# Properties predicted by machine learning for possibly hypothetical materials

Q: What does ML-r²SCAN+rVV10 give for Ba<sub>26</sub>Ti<sub>21</sub>PPd<sub>15</sub> in Cmcm?
A: The solar absorptance α<sub>s</sub> (opaque) is 48.2 %.

Q: What does ML-r2SCAN give for Ti3PdNi2In2Al in I4mm?
A: The solar absorptance α<sub>s</sub> (opaque) is 44.5 %.

Q: What does ML-r2SCAN give for intermetallic PdAu<sub>6</sub>Ag in I4/mmm?
A: The solar absorptance α<sub>s</sub> (opaque) is 27.4 %.

Task: estimate the ML-r2SCAN result for intermetallic BaGa<sub>4</sub>Al<sub>6</sub> in P-6m2.
Answer: solar absorptance α<sub>s</sub> (opaque) 21.0 %

Task: estimate the ML-r2SCAN result for strontium cobalt antimonide (SrCo<sub>2</sub>Sb) in Fm-3m.
Answer: solar absorptance α<sub>s</sub> (opaque) 50.8 %

Task: estimate the ML-r2SCAN result for calcium iridium silicide (Ca<sub>3</sub>IrSi<sub>3</sub>) in C2/m.
Answer: solar absorptance α<sub>s</sub> (opaque) 54.7 %

Q: What does ML-r2SCAN give for intermetallic Mg<sub>6</sub>PdIn in P4/mmm?
A: The solar absorptance α<sub>s</sub> (opaque) is 19.5 %.

Task: estimate the ML-r2SCAN result for intermetallic LaPtGa<sub>5</sub> in P4/mmm.
Answer: solar absorptance α<sub>s</sub> (opaque) 34.8 %